Machine-learning estimates, not calculations

* P63/mmc Ho(0001) on I4/mmm Pt2Si(100): ML-predicted r2SCAN+rVV10 work of separation W_sep 4.08 J m⁻²
* P-3m1 Sb2Te(0001) on P6/mmm NbAu2(10-10): ML-predicted r2SCAN+rVV10 work of separation W_sep 2.14 J m⁻²
* P63/mmc AlTi4N3(0001)/P-3m1 Ta2C(10-10) interface: ML-predicted r2SCAN+rVV10 work of separation W_sep 7.46 J m⁻²
* Pm-3m TiRu(100)/P6/mmm BaAg5(0001) interface: ML-predicted r2SCAN+rVV10 work of separation W_sep 2.68 J m⁻²
* Pm-3m TiRu(110)/F-43m CdSe(110) interface: ML-predicted r2SCAN+rVV10 (remark: this method failed a lab check: work of separation) work of separation W_sep 2.09 J m⁻²
* C2/c GdNbO4(010)/P63/mmc BN(0001) interface: ML-predicted r2SCAN+rVV10 work of separation W_sep 0.3 J m⁻²
* P4/mmm TiAl(001)/C2/m As2Te3(100) interface: ML-predicted r2SCAN+rVV10 (remark: this method failed a lab check: work of separation) work of separation W_sep 3.44 J m⁻²
* Pnnm NiSb2(010)/Fd-3m LuRh2(100) interface: ML-predicted r2SCAN+rVV10 work of separation W_sep 3.05 J m⁻²
* R-3m LiRhO2(10-14)/Fm-3m PbS(111) interface: ML-predicted r2SCAN+rVV10 work of separation W_sep 0.67 J m⁻²
* R-3m Bi(01-12) on I-4 Ni3P(110): ML-predicted r2SCAN+rVV10 work of separation W_sep 1.51 J m⁻²
* Fm-3m Pt(100)/C2/m Sr2Ru3O10(10-1) interface: ML-predicted r2SCAN+rVV10 work of separation W_sep 2.28 J m⁻²
* Pnma CoB(001)/Fm-3m Au(110) interface: ML-predicted r2SCAN+rVV10 work of separation W_sep 2.87 J m⁻²
* Pm-3m NbIr3(110)/C2/m Hf2Te(001) interface: ML-predicted r2SCAN+rVV10 work of separation W_sep 3.3 J m⁻²
* Fd-3m ScNi2(100)/I41/amd LuVO4(110) interface: ML-predicted r2SCAN+rVV10 (remark: this method failed a lab check: work of separation) work of separation W_sep 2.47 J m⁻²
* Fm-3m TaN(100) on Fd-3m C(111): ML-predicted r2SCAN+rVV10 (remark: this method failed a lab check: work of separation) work of separation W_sep 5.25 J m⁻²
* P4/mmm BaNb4O6(100) on I41/a CaMoO4(001): ML-predicted r2SCAN+rVV10 (remark: this method failed a lab check: work of separation) work of separation W_sep 1.69 J m⁻²